Surrogate-model predictions for possibly hypothetical materials (not first-principles results).

With ML-PBEsol, we obtain for RhPd6Au (P4/mmm) a resistivity at 300 K of 12 μΩ cm.

With ML-HSE06, we obtain for SrAl4O6 (P4/mmm) an estimated band gap of 1.7 eV.

With ML-HSE06 + spin-orbit coupling, we obtain for the junction between In0.0625Ga0.9375P0.5625Sb0.4375 and MgS0.8125Se0.1875 grown on GaAs(001) (remark: this method failed a lab check) a hole barrier from the first layer into the second of 2.5 eV.

Calculations on SrLa2YSe4 (R3) with ML-r2SCAN+rVV10 yield a formation energy of -2.2 eV/atom.

With ML-r2SCAN, we obtain for the (10-14) surface of Ca2PoSe (R-3m) an ionization potential of 4.4 eV.

Calculations on SnAs2S6 (R3) with ML-r2SCANh yield an electronic permittivity of 6.3.

Calculations on MgGa2GeN4 (P1) with ML-r2SCAN yield an electronic permittivity of 5.1.

Calculations on amorphous Hf0.63Zr0.37O1.33N0.44 with ML-r2SCAN+rVV10 (remark: a learned potential made the glass) yield a formation energy of -3.2 eV/atom.

With ML-r2SCAN on a learned potential's paths, we obtain for Cu migration by the vacancy mechanism in CuAl2S4 (P4/mmm) (charge: 2, path: the easiest) a migration barrier of 0.9 eV.

Calculations on the (010) surface of YTi5N3 (C2/m) with ML-r2SCAN yield a work function of 3.0 eV.

With ML-r2SCAN+rVV10, we obtain for monolayer Bi2Te3 in contact with Sn(101) a unrelaxed work of separation of 0.4 J/m².

Calculations on magnesium pyroarsenate (Mg2As2O7) (P-3) with ML-r2SCAN yield a hole mass of 5 m_e.

Calculations on amorphous In2O3-ZnO-WO3 (molar ratio 57.5:36.2:6.3) with ML-r2SCAN (remark: a learned potential made the glass) yield a static dielectric constant of 16.

Calculations on La3SnSi (Cmcm) with ML-r2SCAN+rVV10 yield a plasma frequency of 2.0 eV.

Calculations on the NbS–SiGe(001) interface with ML-r2SCAN with HSE06 band edges (remark: this method failed a lab check) yield an electron barrier of 0.6 eV.

With ML-r2SCAN, we obtain for Pu5Al10Fe4Os6 (I4/mmm) an estimated band gap of 0.0 eV.